Rough figures, taken from calculations and perturbed at random

According to approximate HSE06, aluminum replacing a hafnium atom next to niobium in place of one hafnium atom in monoclinic HfO2 has a transition level for -1/-2 relative to the VBM of 4.56 eV.

At the approximate HSE06 level, P on the Si sublattice adjacent to one P atom in place of a host Si atom in hafnon, HfSiO4 shows a location of ε(0/-2) above the valence band edge of 5.94 eV.

According to approximate HSE06, the 1NN complex of the Y vacancy with Ge at a site normally held by Y in cubic Y2O3 in Ia-3 (remark: Ge_Y–v_Y(+2) can rearrange into a lower defect; the host may rearrange around Ge_Y–v_Y(+2); a lower state of Ge_Y–v_Y(+2) may be missing; the host may rearrange around Ge_Y–v_Y(+1)) has a +2/+1 thermodynamic level (from VBM) of 0.63 eV.

At the approximate HSE06 level, Al on the Zr site next to W at a Hf site in Hf0.5Zr0.5O2 in hafnia's polar orthorhombic form, with Hf and Zr in alternate (001) planes shows a 0/-1 charge-state transition energy above the VBM of 4.06 eV.